Estimates for ideal, clean interfaces

ML-r2SCAN+rVV10 gives Ni (111) on top of layered boron nitride-structured BN (0001) (remark: this method failed its lab check) a separation work of 0.39 J/m². ML-r2SCAN+rVV10 gives Rh (100) [Fm$\bar{3}$m] with a NdCd (111) [Pm$\bar{3}$m] overlayer an ideal work of separation (W$_{sep}$) of 4.08 J/m². ML-r2SCAN+rVV10 gives IrGe$_4$ (0001) [P3$_1$21] with a Ti$_2$N (110) [P4$_2$/mnm] overlayer an ideal work of separation (W$_{sep}$) of 4.13 J/m². ML-r2SCAN+rVV10 gives BaS$_3$ (001) [P$\bar{4}$2$_1$m] with a Nb$_2$C (100) [Pnma] overlayer (remark: this method failed a lab check: work of separation) an ideal work of separation (W$_{sep}$) of 3.49 J/m². ML-r2SCAN+rVV10 predicts that P-6m2 MoC(11-20) on I4/mmm TaNi2(112) has an ideal work of separation (W$_{sep}$) of 4.5 J/m². ML-r2SCAN+rVV10 gives ZrSiO$_4$ (110) [I4$_1$/amd] with a NdTe (100) [Fm$\bar{3}$m] overlayer (remark: this method failed a lab check: work of separation) an ideal work of separation (W$_{sep}$) of 0.82 J/m². ML-r2SCAN+rVV10 predicts that AlAs (110) [F$\bar{4}$3m] with a CuTe (001) [Pmmn] overlayer (remark: this method failed a lab check: work of separation) has an ideal work of separation (W$_{sep}$) of 0.24 J/m². ML-r2SCAN+rVV10 gives C2/c LaNbO4(110) on P43212 ZnP2(001) an ideal work of separation (W$_{sep}$) of 0.69 J/m². ML-r2SCAN+rVV10 gives RbPrSe$_2$ (0001) [R$\bar{3}$m] with a Cu$_2$GeTe$_3$ (010) [Imm2] overlayer (remark: this method failed a lab check: work of separation) an ideal work of separation (W$_{sep}$) of 0.36 J/m². ML-r2SCAN+rVV10 gives La$_2$TiO$_5$ (100) [Pnma] with a NaTmS$_2$ (10$\bar{1}$4) [R$\bar{3}$m] overlayer an ideal work of separation (W$_{sep}$) of 1.07 J/m². ML-r2SCAN+rVV10 gives Bi$_{12}$GeO$_{20}$ (110) [I23] with a NiAs (10$\bar{1}$0) [P6$_3$/mmc] overlayer (remark: this method failed a lab check: work of separation) an ideal work of separation (W$_{sep}$) of 0.62 J/m². ML-r2SCAN+rVV10 predicts that P63/mmc RhTe(10-10) on P63/mmc Re(10-10) has an ideal work of separation (W$_{sep}$) of 2.68 J/m². ML-r2SCAN+rVV10 gives SiO$_2$ (001) [P4$_1$2$_1$2] with a Co (10$\bar{1}$1) [P6$_3$/mmc] overlayer (remark: this method failed a lab check: work of separation) an ideal work of separation (W$_{sep}$) of 2.02 J/m². ML-r2SCAN+rVV10 predicts that Pm-3m LiTl(100) on F-43m AlP(100) (remark: this method failed a lab check: work of separation) has an ideal work of separation (W$_{sep}$) of 1.45 J/m². ML-r2SCAN+rVV10 predicts that Fm-3m Ni(100) on P4/nmm BiOBr(001) (remark: this method failed a lab check: work of separation) has an ideal work of separation (W$_{sep}$) of 0.8 J/m². ML-r2SCAN+rVV10 gives SrAl$_4$O$_7$ (100) [C2/c] with an Y$_3$Ge$_5$ (001) [Fdd2] overlayer (remark: this method failed a lab check: work of separation) an ideal work of separation (W$_{sep}$) of 0.56 J/m². ML-r2SCAN+rVV10 predicts that Ca$_3$SnO (110) [Pm$\bar{3}$m] with a Ga$_2$AsP (100) [P$\bar{4}$m2] [zincblende (110)] overlayer has an ideal work of separation (W$_{sep}$) of 1.26 J/m². ML-r2SCAN+rVV10 predicts that Ce(001) on CaO(110) (rock salt structure) (remark: this method failed a lab check: a work of adhesion's change between two substrates) has a separation work of 1.67 J/m². ML-r2SCAN+rVV10 gives GaN (10$\bar{1}$0) [P6$_3$mc] with a ZrMo$_2$ (111) [Fd$\bar{3}$m] overlayer (remark: this method failed a lab check: work of separation) an ideal work of separation (W$_{sep}$) of 3.23 J/m². ML-r2SCAN+rVV10 predicts that Ir (111) on top of C49-structured TiSi$_2$ (010) (remark: this method has passed no lab check, and failed one on pairs that react) has a separation work of 4.64 J/m². ML-r2SCAN+rVV10 gives P6/mmm NbB2(10-11) on Pm-3m PaIr3(100) an ideal work of separation (W$_{sep}$) of 4.42 J/m². ML-r2SCAN+rVV10 predicts that PtIn$_2$ (111) [Fm$\bar{3}$m] with a VIr$_3$ (110) [Pm$\bar{3}$m] overlayer has an ideal work of separation (W$_{sep}$) of 3.33 J/m². ML-r2SCAN+rVV10 gives Im-3m Cs(110) on R-3c LaAlO3(11-20) (remark: this method failed a lab check: work of separation) an ideal work of separation (W$_{sep}$) of 0.48 J/m². ML-r2SCAN+rVV10 gives Fddd TiSi2(010) on P63/mmc AuSn(10-10) an ideal work of separation (W$_{sep}$) of 1.85 J/m².